Surrogate-model predictions

Within estimated r2SCAN+rVV10, the tetragonal RbN3(100)/trigonal SnS2(0001) interface is found to have a work per unit area to separate the interface into two free surfaces of 0.3 J/m2. the tetragonal Si3Ge(110) [diamond structure (100)]/cubic ScNiSb(110) interface was studied in estimated r2SCAN+rVV10, where its work per unit area to separate the interface into two free surfaces equals 1.8 J/m2.